Estimated by a model fitted to DFT

According to ML-HSE06, a copper–niobium defect pair (Cu_i–Nb_Mo) in molybdenite (MoS2) (P63/mmc) has a binding energy Eb for Fermi energy at the valence band edge (positive means attraction) of 0.51 eV.